Estimated by a model fitted to DFT

crystal & symmetry & case & method & remark & result \\
\hline
wurtzite AlN & - & Fe_Al-Mg_Al pair & ML-estimated HSE06 & shallow levels aren't counted & +1/0 ionization level above the VBM 0.17 eV \\
diamond cubic Si & Fd-3m & nearest-neighbour pair of one Pd atom in place of a host Si atom and a single Te atom replacing Si & surrogate HSE06 & - & binding energy of the complex formed via Pd_Si(-1) + Te_Si(+1) → Pd_Si–Te_Si(0) 1.5 eV \\
SiC & F-43m & +1 state of interstitial Ru atoms, 3C & ML-predicted r2SCAN & - & diffusion barrier 2.03 eV \\
β-Ga2O3 & C2/m & Ga occupying one O site immediately neighbouring substitutional Ti on the Ga site & ML-predicted HSE06 & shallow levels aren't counted & transition level above valence band (+2/+1) 2.59 eV \\
wurtzite BeO & - & complex of Cl replacing an O atom and the Be vacancy & ML-HSE06 & - & charge-conserving binding energy for Cl_O(+1) + v_Be(0) → Cl_O–v_Be(+1) 3.31 eV \\
bulk 2H-MoS2 & - & Re atom occupying a Mo site beside F in place of one S atom & surrogate HSE06 & - & binding energy, neutral complex from neutral partners 0.39 eV \\
zinc-blende CdTe & - & Mg_Cd-H_i complex & ML-predicted HSE06 & - & binding energy for E_F pinned at the valence band's top 0.17 eV \\
quartz (SiO2) & P3221 & Be_Si-Be_Si pair & estimated HSE06 & shallow levels aren't counted & E_C − ε(0/-1) 5.37 eV \\
alpha-quartz GeO2 & P3121 & N_i interstitial beside a phosphorus atom occupying an oxygen site & ML-estimated HSE06 & shallow levels aren't counted & +2/+1 thermodynamic level (from VBM) 2.13 eV \\
Hf0.5Zr0.5O2 in hafnia's polar orthorhombic form, with Hf and Zr in alternate (001) planes & - & Ba on Hf's site next to Sc on Hf's site & ML-predicted HSE06 & - & binding energy (positive if they attract) (between neutral defects) 0.79 eV \\
Ge & Fd-3m & Cl_Ge–V_Ge pair with charge +1, diamond-cubic & ML-predicted HSE06 & - & long-range migration barrier 1.78 eV \\
monoclinic HfO2 & P21/c & P on Hf's site next to Sc on Hf's site & ML-HSE06 & shallow levels aren't counted & 0/-2 ionization level above the VBM 4.25 eV \\
Al2O3 & - & Mo interstitial [+3], θ-phase & surrogate r2SCAN & - & migration energy 1.6 eV \\
rhombohedral LiTaO3 & - & Pd atom at an interstitial site in the +2 charge state & ML-estimated r2SCAN & - & activation energy for migration 1.74 eV \\
C & Fd-3m & nearest-neighbour configuration of one I atom in place of a host C atom and a single F atom replacing C & ML-HSE06 & shallow levels aren't counted & transition level above valence band (+1/0) 3.05 eV \\
wurtzite GaN & - & extra, interstitial oxygen atom beside a Cd_Ga substitution & estimated HSE06 & shallow levels aren't counted & transition level for -1/-3 relative to the VBM 3.01 eV \\
ZrN & Fm-3m & Ru migration by the vacancy mechanism, rock-salt, on Zr's site, paired with a vacancy of Zr & ML-estimated r2SCAN & - & kinetic barrier to long-range diffusion 3.88 eV \\
zinc-blende GaAs & - & Si replacing a Ga atom paired with a Co_i interstitial & ML-estimated HSE06 & - & energy lowering upon pairing, Si_Ga(+1) + Co_i(+1) + 2 e⁻ → Si_Ga–Co_i(0) -0.2 eV \\
wurtzite ZnO & P63mc & one Ga atom in place of a host Zn atom adjacent to Zn at an interstitial site & ML-predicted HSE06 & - & fixed-charge binding energy for Ga_Zn(+1) + Zn_i(+2) + 2 e⁻ → Ga_Zn–Zn_i(+1) -0.55 eV \\
Cu2O & Pn-3m & complex of Ag in place of one Cu atom and a C_Cu substitution & ML-predicted HSE06 & - & defect-pair binding energy for Ag_Cu(0) + C_Cu(+1) → Ag_Cu–C_Cu(+1) 0.4 eV \\
TiO2 & - & Fe_int, q = +4, anatase & surrogate r2SCAN & - & migration barrier 0.96 eV \\
CaF2 & Fm-3m & Cd on Ca's site next to Na on Ca's site & ML-predicted HSE06 & shallow levels aren't counted & transition level above valence band (0/-1) 1.62 eV \\
crystalline InGaZnO4, with Ga and Zn ordered in rows & - & substitutional S on the O site immediately neighbouring the Nb_In substitutional defect & estimated HSE06 & - & association energy for Nb_In(+2) + S_O(0) → Nb_In–S_O(+2) -0.11 eV \\
cubic BAs & F-43m & complex of a Cl_As substitution and nitrogen on the arsenic site & estimated HSE06 & shallow levels aren't counted & E(+2/+1) − E_VBM 0.48 eV \\